Estimates for ideal, clean interfaces

* Fm-3m Rh2P(110) on I-4 Zr3Te(100): ML-estimated r2SCAN+rVV10 work of separation 3.1 J/m²
* P63/mmc Ti3Al(20-21) on P6/mmm VB2(10-12): ML-estimated r2SCAN+rVV10 work of separation 4.8 J/m²